Estimates for ideal, clean interfaces

P6/mmm NbB2(11-20) on P63/mmc NiSb(0001) by ML-r2SCAN+rVV10 -> work of separation 3.8 J/m²
Cmcm ZrSi2(001) on I41/a CaMoO4(001) by ML-r2SCAN+rVV10 (remark: this method failed a lab check: work of separation) -> work of separation 0.9 J/m²
LaMg2(111) (Fd-3m) deposited on Be(0001) (P63/mmc) by ML-r2SCAN+rVV10 -> work of separation 2.5 J/m²
P-62m Pt2Ge(10-10) on P213 RhSi(110) by ML-r2SCAN+rVV10 -> work of separation 3.1 J/m²
BaMoO3(110) (Pm-3m) deposited on Ir(110) (Fm-3m) by ML-r2SCAN+rVV10 -> work of separation 2.1 J/m²
P-3m1 Ni2In3(10-10) on Cmcm YGe(001) by ML-r2SCAN+rVV10 -> work of separation 2.2 J/m²
CrB4(101) (Pnnm) deposited on Cu3VS4(100) (P-43m) by ML-r2SCAN+rVV10 (remark: this method failed a lab check: work of separation) -> work of separation 1.4 J/m²
PtP2(110) (Pa-3) deposited on CsPbF3(110) (Pm-3m) by ML-r2SCAN+rVV10 -> work of separation 0.7 J/m²
P42/mnm IrO2(100) on P63/mmc V2AlC(0001) by ML-r2SCAN+rVV10 -> work of separation 5.8 J/m²
Mo5Si3(110) (I4/mcm) deposited on MnS(100) (Fm-3m) by ML-r2SCAN+rVV10 (remark: this method failed a lab check: work of separation) -> work of separation 1.7 J/m²
V2AlC(0001) (P63/mmc) deposited on SrSn(001) (Cmcm) by ML-r2SCAN+rVV10 -> work of separation 2.1 J/m²
ZrNi3(0001) (P63/mmc) deposited on LaZn(100) (Pm-3m) by ML-r2SCAN+rVV10 -> work of separation 3.1 J/m²
C(0001) (P63/mmc) deposited on GeSe(100) (Pnma) by ML-r2SCAN+rVV10 (remark: this method failed a lab check: work of separation) -> work of separation 0.3 J/m²
Co2MnSi(111) (Fm-3m) deposited on Hf5Al3N(0001) (P63/mcm) by ML-r2SCAN+rVV10 -> work of separation 4.3 J/m²
Ca(111) on top of Ca-terminated CaZrO3(010) by ML-r2SCAN+rVV10 (remark: this method failed a lab check: a work of adhesion's change between two substrates) -> work of separation 1 J/m²
SrNiF6(11-20) (R-3m) deposited on LiRhO2(10-14) (R-3m) by ML-r2SCAN+rVV10 -> work of separation 1.8 J/m²
Pm-3m AuZn(100) on Pm-3m LiTl(100) by ML-r2SCAN+rVV10 -> work of separation 2 J/m²
Ru7B3(10-10) (P63mc) deposited on Ga2O3(10-11) (R-3c) by ML-r2SCAN+rVV10 (remark: this method failed a lab check: work of separation) -> work of separation 2.4 J/m²
Pt(100) (Fm-3m) deposited on ZrTe3(001) (P21/m) by ML-r2SCAN+rVV10 -> work of separation 1.9 J/m²
Ba2TiO4(010) (P21/c) deposited on Zn2SnO4(101) (Imma) [spinel (111)] by ML-r2SCAN+rVV10 -> work of separation 1.7 J/m²
HoTl(100) (Pm-3m) deposited on YPt3(100) (Pm-3m) by ML-r2SCAN+rVV10 -> work of separation 4.5 J/m²
Cmcm Nb2B3(010) on P4/mbm Nb3B2(100) by ML-r2SCAN+rVV10 -> work of separation 5 J/m²
Pnma NiSi(111) on I41/amd WB(001) by ML-r2SCAN+rVV10 -> work of separation 3.6 J/m²
CuAl(10-1) (C2/m) deposited on PdSi(101) (Pnma) by ML-r2SCAN+rVV10 -> work of separation 2.7 J/m²
HfSi2(010) (Cmcm) deposited on ScS(100) (Fm-3m) by ML-r2SCAN+rVV10 -> work of separation 2.9 J/m²
NbN(10-11) (P-6m2) deposited on HoTl(100) (Pm-3m) by ML-r2SCAN+rVV10 -> work of separation 3.4 J/m²
LaRh2(110) (Fd-3m) deposited on KErTe2(10-14) (R-3m) by ML-r2SCAN+rVV10 (remark: this method failed a lab check: work of separation) -> work of separation 1.4 J/m²
WC(10-10) (P-6m2) deposited on MgB4(001) (Pnma) by ML-r2SCAN+rVV10 (remark: this method failed a lab check: work of separation) -> work of separation 3.5 J/m²
Al(111) (Fm-3m) deposited on TaP(001) (I41md) by ML-r2SCAN+rVV10 -> work of separation 4.1 J/m²
P4/mmm PdHg(101) on Fm-3m TiN(100) by ML-r2SCAN+rVV10 -> work of separation 1.5 J/m²
Tl(0001) on top of Si-terminated W5Si3(110) by ML-r2SCAN+rVV10 (remark: this method has passed no lab check, and failed one on pairs that react) -> work of separation 1.2 J/m²
YZn(111) (Pm-3m) deposited on MgI2(0001) (P-3m1) by ML-r2SCAN+rVV10 (remark: this method failed a lab check: work of separation) -> work of separation 0.5 J/m²